Source of all values: a machine-learned model estimating the named method's output, not calculations or measurements. Some random noise has been added.

Property: Eb (energy cost of separating the pair) for neutral pair from neutral constituents; system: the Hf-C pair (Hf_i–C_F) in fluorite CaF2; ML-predicted HSE06 value: 5.9 eV.
The predicted work of separation for the interface between Fe (110) and rutile-structured ZnF₂ (110) containing 0.29 ML of Cl (remark: not checked against measurements), using ML-predicted r²SCAN, is 0.1 J m⁻².
This section concerns a single O interstitial at the interface of Ge (100) with an overlayer of a-La₀.₆Al₀.₄O₁.₅ (remark: an idealized interface; a learned potential made the glass), whose interface segregation energy (lowest-energy interface site minus semiconductor bulk site) in ML-predicted r²SCAN is -0.57 eV.
Estimated pair binding energy (neutral defects, > 0 is attractive) for the Zn–Ag complex (Zn$_\text{Ti}$–Ag$_\text{Sr}$) in tetragonal SrTiO$_{3}$ (ML-predicted HSE06): about -0.1 eV.
